Estimated by a model fitted to DFT

surrogate HSE06 run on monoclinic HfO2 (P21/c), V_Hf defect in the first coordination shell of a single K interstitial (remark: shallow levels aren't counted) finished: E(0/-1) − E_VBM = 1.56 eV
estimated r2SCAN run on crystalline InGaZnO4, with Ga and Zn ordered in rows, W_i, q = +2 finished: diffusion barrier = 1.15 eV
ML-HSE06 run on α-Al2O3, complex of a Be_Al substitution and Cl on the O site (remark: shallow levels aren't counted) finished: transition level for +3/+2 relative to the VBM = 0.04 eV
estimated HSE06 run on h-BN (P63/mmc), Zr on B's site next to interstitial vanadium (V, which isn't a vacancy) finished: E_bind for Zr(B)^{0} + vanadium(i)^{+} → (Zr(B)-vanadium(i))^{+} (energy released on pairing) = 1.94 eV
ML-predicted HSE06 run on wurtzite GaN (P63mc), interstitial Cr next to interstitial Mn finished: fixed-charge binding energy for Cr_i(0) + Mn_i(0) → Cr_i–Mn_i(0) = 1.03 eV
surrogate HSE06 run on 4H-SiC (P63mc), complex of a beryllium atom occupying a silicon site and scandium at a carbon site finished: binding energy for E_F pinned at the valence band's top = 3.45 eV
ML-HSE06 run on monoclinic ZrO2, Re occupying one Zr site and Sr occupying one Zr site side by side finished: complex binding energy, Re_Zr(+3) + Sr_Zr(0) → Re_Zr–Sr_Zr(+3) = 0.25 eV
ML-estimated HSE06 run on β-Ga2O3, B on Ga's site next to interstitial Na finished: binding energy for B_Ga(0) + Na_i(+1) → B_Ga–Na_i(+1) = 0.47 eV
ML-estimated HSE06 run on zinc-blende AlAs, As monovacancy adjacent to Nb occupying one Al site (remark: shallow levels aren't counted) finished: +1/0 level, VBM-referenced = 1.05 eV
surrogate HSE06 run on zinc-blende SiGe, first-neighbour pair formed by Sb on the Si sublattice and a single Al atom replacing Si, an ordered alloy finished: binding energy (positive if they attract) (Fermi level at the conduction band's bottom) = 0.27 eV
ML-HSE06 run on silicon, I on interstitial sites [-1] finished: migration barrier = 1.28 eV
surrogate HSE06 run on bixbyite In2O3 (Ia-3), 1NN complex of interstitial H with interstitial Cr finished: stabilization energy of the pair in Cr_i(+2) + H_i(+1) → Cr_i–H_i(+3) = -0.45 eV